ML estimates for known or invented materials.

ML-r2SCAN run on AlCuRhNi (space group F-43m, No. 216) finished: predicted band gap = 0.00 eV
ML-r2SCAN run on interface between Ru3Mo and amorphous HfO2 (remark: a learned potential made the glass) finished: unrelaxed work of separation = 2.21 J/m²
ML-r2SCAN+rVV10 on a learned potential's paths run on Y3Sb2S (space group Immm, No. 71), S_{i} diffusion, path: the easiest finished: migration barrier = 0.98 eV
ML-r2SCAN+rVV10 run on Sn2CuAl5Li4Se14 (space group Cc, No. 9), (111) surface plane finished: ionization potential = 5.39 eV
ML-r2SCAN+rVV10 run on P0.72Si0.28O2.36 glass (remark: a learned potential made the glass) finished: Young's modulus = 55 GPa
ML-HSE06 run on AgBiCuSbS4 (space group Pmn21), (110) surface, from the bulk band edges finished: ionization potential = 5.57 eV
ML-PBEsol run on AlRh2Y (space group P6_3/mmc, No. 194) finished: bulk modulus = 140 GPa
ML-r2SCAN run on W3RhYO12 (space group R-3, No. 148), absolute temperature 300 K finished: isotopically pure lattice thermal conductivity = 1.54 W/(m K)
ML-HSE06 run on CoCr3Hf2Ba2O13 (space group P-1, No. 2) finished: electronic permittivity = 4.73
ML-r2SCAN+rVV10 run on rhombohedral Bi3Se4(0001)/cubic B(100) junction (remark: this method failed a lab check) finished: work of separation = 1.89 J/m²
ML-HSE06 + spin-orbit coupling run on InxAl1−xAs (x = 0.5)–In0.25Al0.6875Ga0.0625As heterointerface, coherently strained to (110)-oriented GaAs (remark: this method failed a lab check) finished: hole barrier from the first layer into the second = 0.19 eV
ML-LDA run on Os2NpSi2 (space group I4/mmm, No. 139), (001) surface plane finished: work function = 3.06 eV
ML-r2SCAN+rVV10 with HSE06 band edges run on Si-terminated La2SiO5(010)/Ag(001) interface finished: electron barrier = 2.30 eV
ML-r2SCAN+rVV10 run on Ge7Sb93 glass (remark: a learned potential made the glass) finished: density = 6.02 g/cm³
ML-r2SCAN run on Zn2Au6Pd (space group C2/m, No. 12), (20-1) surface plane finished: work function = 4.91 eV
ML-r2SCAN run on Mg2Zn3Cu12Ni7 (space group P1) finished: bulk modulus = 154 GPa
ML-r2SCAN run on AgPd6Hf (space group P4/mmm, No. 123), Pd–Hf antisite pair, charge: 0 finished: energy to exchange two nearby atoms = 0.90 eV
ML-HSE06 run on RuP4 (space group C2/c, No. 15) finished: predicted band gap = 1.53 eV
ML-RPBE run on Au2InSe4 (space group R-3m), (0001) surface finished: adsorption energy of CO by RPBE = 0.02 eV
ML-HSE06 run on HgZnTe2 (space group Cm), (010) surface, from the bulk band edges finished: ionization potential = 5.35 eV
an ML model of a dielectric-dependent hybrid + spin-orbit coupling run on AgTaO3/SrSn0.75Ti0.25O3 on Ba0.5Pb0.5TiO3(001) (remark: this method failed a lab check) finished: hole barrier from the first layer into the second = 0.97 eV
ML-r2SCAN with HSE06's shift run on Ta0.69Zr0.26Nb0.05O2.37 glass (remark: a learned potential made the glass; this method failed a lab check) finished: predicted Tauc gap = 4.63 eV
ML-r2SCAN run on Cr3N2 (space group I4/mmm, No. 139), (101) surface plane finished: surface energy = 2.11 J/m²
ML-PBEsol run on Sc4W3Re5 (space group P2/m), (010) surface finished: surface energy = 2.80 J/m²
ML-HSE06 run on KCo2As2O8 (space group R-3, No. 148), (10-10) surface plane, from the bulk band edges finished: ionization potential = 7.49 eV
ML-HSE06 + spin-orbit coupling run on Si1−xGex (x = 0.40625)–Si1−xGex (x = 0.34375) heterointerface, coherently strained to (001)-oriented Si (remark: this method failed a lab check) finished: electron barrier from the first layer into the second = -0.02 eV
ML-HSE06 + spin-orbit coupling run on GaAs1−xPx (x = 0.9375)–In0.0625Al0.9375As0.9375P0.0625 heterointerface, coherently strained to (110)-oriented InP (remark: this method failed a lab check) finished: hole barrier from the first layer into the second = 0.30 eV
ML-r2SCAN run on Al2PbO4 (space group P1, No. 1) finished: bulk modulus = 60 GPa
ML-r2SCAN with HSE06 band edges run on wurtzite-stannite CdCu2SiSe4, Ge-on-Si substitution (Ge_{Si}), defect formation energy minimized over growth conditions (remark: further charges may be stable) finished: formation energy with Fermi level in mid gap = 0.16 eV
an ML model of the study of a defect (r2SCAN, against HSE06's band edges) run on In4GeS4 (space group Pa-3, No. 205), N-on-Ge substitution (N_{Ge}) (remark: further charges may be stable) finished: defect's formation energy in mid-gap, under the growth that favours it = 2.59 eV
ML-r2SCAN with hybrid band edges run on amorphous Nb0.7Si0.3O2.35–InSb interface (remark: a learned potential made the glass; this method failed a lab check) finished: electron barrier = 1.96 eV
ML-r2SCAN, quasi-harmonic to first order run on Zn2Nb4C (space group Fd-3m, No. 227) finished: mean linear thermal expansion at 300 K by r2SCAN = 6.9 10⁻⁶/K